These calculated values have been blurred a little, so none is exact

approximate hybrid DFT (HSE06) run on monoclinic ZrO2 [P21/c], Ca on Zr's site next to Ca on Zr's site finished: binding energy of the complex (energy cost of separating the pair) for Fermi level at the conduction band minimum = -0.34 eV
approximate hybrid DFT (HSE06) run on bixbyite In2O3 [Ia-3], F on O's site next to a vacancy of O finished: binding energy of the complex (energy cost of separating the pair) for Fermi level at the host's own trapped hole's level = -0.88 eV
approximate hybrid DFT (HSE06) run on rhombohedral AlLaO3 [R-3c], V(Al)–V(O) (remark: the host may rearrange around v_Al–v_O(+1); the host may rearrange around v_Al(-1)) finished: binding energy of the complex (energy cost of separating the pair) for V(Al)′ + V(O)^•• -> (V(Al)–V(O))^• = 1.96 eV
approximate hybrid DFT (HSE06) run on ZrHfO4 [Pc], Ti(Hf)–H(i), atomically ordered alloy finished: binding energy of the complex (energy cost of separating the pair) for Ti(Hf)^• + H(i)^• -> (Ti(Hf)–H(i))^•• = 0.4 eV